{"compound": "Zr₉N₇ (12̄0)", "space_group": "P1̄, No. 2", "method": "ML-DFT-r2SCAN", "surface energy per unit area [J m⁻²]": 1.64}
{"compound": "TbRu2Si2", "space_group": "I4/mmm", "system": "(101) surface", "method": "ML-DFT-r2SCAN", "surface energy per unit area [J m⁻²]": 2.40}